Surrogate-model predictions

Fm-3m Ir2P(110) on Pm-3m ScAl3(110) by ML-predicted r2SCAN+rVV10 → work of separation (WoS) 4.29 J/m^2
ZnCl2(010)/ZrSiO4(110) interface by ML-predicted r2SCAN+rVV10 → work of separation (WoS) 0.72 J/m^2
Nd(0001)/CrBr3(0001) interface by ML-predicted r2SCAN+rVV10 (remark: this method failed a lab check: work of separation) → work of separation (WoS) 1.15 J/m^2
Ce(001)–ReB2(10−10) (rhenium diboride structure) interface by ML-predicted r2SCAN+rVV10 (remark: this method has passed no lab check, and failed one on pairs that react) → interfacial cleavage energy 4.09 J/m^2
Ag(001) on PbF2(111) (fluorite structure) by ML-predicted r2SCAN+rVV10 (remark: this method failed a lab check: a work of adhesion's change between two substrates) → interfacial cleavage energy 0.58 J/m^2
LuIr2(100)/LaSF(001) interface by ML-predicted r2SCAN+rVV10 (remark: this method failed a lab check: work of separation) → work of separation (WoS) 1.64 J/m^2
Nb5Se4(100)/Mo3Te4(01-12) interface by ML-predicted r2SCAN+rVV10 → work of separation (WoS) 1.09 J/m^2
Pnma ZrGe(001) on Fm-3m Rh(111) by ML-predicted r2SCAN+rVV10 → work of separation (WoS) 3.86 J/m^2